Estimates, from a fitted model

# ML-estimated band gap E_g [electron-volts]; ML-estimated linear expansion coefficient [×10⁻⁶ K⁻¹]; ML-estimated atomic volume [Å³]; ML-estimated total thermal conductivity [W/(m K)]; ML-estimated polycrystalline Young's modulus [GPa]
NaPrS2: 3.3, 18, 24.4, 2.54, 68
GaAs0.94P0.06 (#216): 1.5, 6.2, 22.5, 16.4, 110
Ba2LiAu3S5: 1.8, 16, 24.0, 0.76, 37
Rb5Na6(BO2)11: 5.6, 22, 13.13, 1.61, 48
V2Hg2Se0.2O6.8: 2.6, 11, 14.17, 1.19, 68
EuMg2As2: 1.2, 12, 24.5, 4.72, 90
Tl0.6In0.8Sn0.4Se2: 1.4, 13, 28.4, 0.473, 36
Ga0.43Y1.57Se3: 2.0, 12, 25.5, 1.15, 72
LiScCdO3: 4.4, 13, 11.38, 3.32, 150
RbSm3Cl0.2F9.8: 9.1, 19, 14.97, 1.58, 90
Cs0.63Rb0.37SnI3 (#62): 1.6, 33, 43.8, 0.266, 18
ScSeCl: 2.5, 16, 24.9, 4.73, 49
FeAg2SnTe4: 0.65, 7.7, 30.6, 1.00, 38
BeSiAs2: 1.7, 5.3, 18.75, 63, 140
BaLa2SrO5: 4.8, 13, 17.64, 1.20, 120
GeO0.13Se0.87: 1.2, 14, 23.2, 1.05, 44
Cs3Sb0.97Sn0.03: 1.4, 40, 48.0, 0.460, 14
PbI0.2Cl1.8: 3.8, 27, 27.1, 0.458, 27
Pt14Cd3H8N10O6: 1.3, 7.9, 12.07, 6.5, 100
Ga2PbGeS6: 2.5, 10, 23.0, 0.98, 50
BiOF0.44Cl0.56: 3.4, 19, 16.79, 1.01, 80
Ir0.2Rh0.8S1.96: 0.70, 9, 15.91, 7.1, 130
CuCNO: 4.0, 22, 13.97, 2.16, 20
AsBr2La3O5: 4.1, 14, 18.76, 1.86, 80
La6Ho9GaHgS25: 2.2, 12, 22.8, 0.98, 90
Se6S11Br2: 2.1, 33, 26.6, 1.20, 16
Re0.85Ru0.15O3: 1.6, 9, 15.38, 4.22, 69
ZnAlBi0.05Sb0.95Te: 1.8, 6.7, 28.6, 6.0, 68
Sn0.07Te0.28Pb0.93Se0.72: 0.16, 20, 29.9, 1.10, 64
MgSnO3: 4.6, 8.0, 11.13, 11.5, 230
BaTiSiO5: 3.5, 9, 13.19, 2.26, 160
BiFeSe3: 0.32, 14, 24.3, 1.45, 43